interface of PbTiO3 with Ba0.5Sr0.5HfO3 (substrate: SrTiO3(001)) | an ML model of a dielectric-dependent hybrid + SOC (remark: this method failed a lab check) | ΔEc (Ba0.5Sr0.5HfO3 relative to PbTiO3): 2.1 eV
Si-Sr-Al-O glass (cation ratio Si:Sr:Al = 78:11:11) | ML-r2SCAN+rVV10 (remark: a learned potential made the glass) | formation energy per atom (E_form): -3.1 eV atom⁻¹
La2PdO4 (space group I4/mmm), (105) surface | ML-DFT-r2SCAN | adsorption energy E_ads of H at the r2SCAN level: -1.2 eV
interface of GaN with In0.25Al0.5625Ga0.1875N (substrate: AlN(0001)) | ML-HSE06 + SOC (remark: this method failed a lab check) | ΔEv (GaN relative to In0.25Al0.5625Ga0.1875N): 0.1 eV
Li2O5P3 (space group C2/m) | ML-r2SCAN+U | predicted energy gap: 1.6 eV
Pt3Re/a-HfO2 | ML-DFT-r2SCAN (remark: a learned potential made the glass; this method failed a lab check) | effective work function: 4.8 eV
O4Rb3V (space group P213) | ML-DFT-r2SCAN | hole effective mass: 18 m_0
amorphous S22Se19Sb20Te39 | ML-DFT-HSE06 (remark: a learned potential made the glass) | predicted E_gap (excl. tail states): 1.4 eV